Estimates, from a fitted model

For each compound: ML-estimated band gap [eV]; ML-estimated enthalpy of formation from the elements [eV/atom]; ML-estimated thermal conductivity [W m⁻¹ K⁻¹]
As1.02La0.98Se0.15 | 0.49 -1.7 1.51
Li0.76K0.24BiSe2 | 0.51 -0.73 0.65
RbLa0.05Gd0.95S2 | 3.78 -2.1 1.92
P63mc Zn0.95Ca0.05O | 3.30 -1.9 12.9
V2Zn3Te8 | 0.61 -0.41 1.12
Pbca Ti0.03Pd0.97Se2 | 0.59 -0.29 11.3
In2Ag2SSe3 | 1.46 -0.48 0.64
CsZn4In5Se12 | 2.03 -0.79 1.24
Sn0.37Ge0.63Se | 0.96 -0.36 0.91
CdSe0.9Te0.1 | 1.61 -0.70 3.19
Nd10S14O | 2.68 -2.5 1.45
Cr2S2O9 | 3.51 -1.8 6.4
P0.95Ga0.05 | 1.22 -0.07 6.9
Ia-3 Ho0.4Nd1.6O3 | 4.81 -3.8 4.94
Pnma BaPrCuSe3 | 1.88 -1.8 1.01
P4/mnc K6SeI4 | 3.60 -1.6 0.98
Cs3BaAg23S14 | 1.11 -0.41 0.212
Cs3Bi0.25Sb1.75Br9 | 2.46 -1.3 0.281
Pbam Y2SnTe5 | 0.29 -1.1 0.90
EuAg6W3Cl20 | 2.23 -1.1 0.89
Sc0.04Y0.96N0.94 | 1.73 -1.9 9.5
KNaMoO4 | 4.56 -2.2 2.06
GaSb0.85Bi0.15 | 0.36 -0.18 6.3
SnH5CI1.74Br1.26N2 | 1.85 -0.33 1.07